Approximate values: calculated results with some random noise added.

Modelling the La<sub>0.5</sub>Bi<sub>0.5</sub>Ga<sub>0.25</sub>Lu<sub>0.75</sub>O<sub>3</sub>/PbZrO<sub>3</sub> heterojunction, pseudomorphic on La<sub>0.5</sub>Bi<sub>0.5</sub>Ga<sub>0.25</sub>Lu<sub>0.75</sub>O<sub>3</sub>(001) with approximate dielectric-dependent hybrid + SOC, one finds that the valence band offset ΔE<sub>v</sub> (positive if lower in PbZrO<sub>3</sub>) is 0.20 eV.
Method: approximate r²SCAN+rVV10; property: interfacial work of separation; structure: a cubic LaPt<sub>2</sub>(110)/orthorhombic YF<sub>3</sub>(010) stack (remark: this method failed a lab check: work of separation); value: 1.0 J/m².
The predicted valence band offset ΔE<sub>v</sub> (positive if lower in Si<sub>3</sub>N<sub>4</sub>) for trigonal Si<sub>3</sub>N<sub>4</sub>(10-10) covered by monoclinic Ga<sub>2</sub>Se<sub>3</sub>(010), using approximate r²SCAN+rVV10 with HSE06 band edges, is 1.7 eV.
In this work, the (+/0) CTL above the VBM for Al on B's site next to Si on B's site in h-BN (P63/mmc) at the approximate HSE06 hybrid DFT level is 3.51 eV.
Q: What is the approximate r2SCAN meta-GGA upper bound on the 3D migration barrier for interstitial Mo (Mo<sub>i</sub>) diffusion in hexagonal lanthanum oxide (+6 charge state)? A: 2.74 eV.
If approximate HSE06 hybrid DFT is used for Sc_Al or Sc_Ga at the Al<sub>0.25</sub>Ga<sub>0.75</sub>N/GaN(0001) interface (2.85×10¹⁴/cm²), the resulting ΔE<sub>seg</sub> (GaN bulk → interface) is about -0.07 eV.
Note that the approximate HSE06 hybrid DFT binding energy of the complex (n-type limit, E<sub>F</sub> = E<sub>c</sub>, isolated defects minus complex) for the Zn-Mg pair (Zn<sub>Ga</sub>–Mg<sub>Ga</sub>) in monoclinic gallium oxide is about -0.38 eV.
Checked the approximate r2SCAN meta-GGA lowest total energy found for defects 5.55 Å apart minus that of the nearest pair in the 0 charge state for the Sb-Ga pair (Sb<sub>Si</sub>–Ga<sub>Si</sub>) in zinc-blende Si<sub>0.5</sub>Ge<sub>0.5</sub> (ordered alloy) and got 0.04 eV.
